Estimates, from a fitted model

# ML-estimated dielectric constant; ML-estimated Debye temperature Θ_D [kelvins]; ML-estimated highest phonon frequency ω_max [cm⁻¹]
Ho1 S3 Sm1: 20 282 330
Be0.29Zn0.71O: 8 527 760
Co2 O7 Sr2 Zn1: 12 367 720
KBiTeWO8: 34 321 910
K2CuBr4: 5.9 140 250
Br1 O4 Re1: 6.7 168 980
Ca2 O6 Sm1 V1: 14 441 820
Au1 Li1 O7 V2: 11 329 920